Surrogate-model predictions

| Crystal | Functional | Remark | Work of separation (WoS) [J m⁻²] |
|---|---|---|---|
| C2/m CoGe(110) on Fm-3m MgSe(100) | ML-estimated r2SCAN+rVV10 | this method failed a lab check: work of separation | 1.01 |
| tetragonal Na2HgO2 (001) covered by tin selenide (010) (Cmcm) | ML-estimated r2SCAN+rVV10 | - | 0.33 |